Values estimated by a neural network for materials that may not exist (not simulated directly)

formula  symmetry  functional  result
SiAs2O7  P21/c  ML-DFT (r2SCAN)  electronic permittivity by r2SCAN 2.96
Ba3ZrTi2N6  C2/c  ML-DFT (r2SCAN)  electronic permittivity by r2SCAN 6.95
Zn4Zr3TiN8  P3m1  ML-DFT (r2SCAN)  electronic permittivity by r2SCAN 8.5
NaCeS2  R-3m  ML-hybrid DFT (HSE06)  electronic permittivity 4.47
Ti2Ga2Y2SrBaO12  Cm  ML-DFT (r2SCAN)  electronic permittivity by r2SCAN 4.85
GaZn2AgSe4  Cm  ML-DFT (r2SCAN)  electronic permittivity 7.41
Zr2BaO5  C2/m  ML-hybrid DFT (HSE06)  electronic permittivity 3.89
TlBiSb2Se6  P21  ML-DFT (r2SCAN)  electronic permittivity 12.1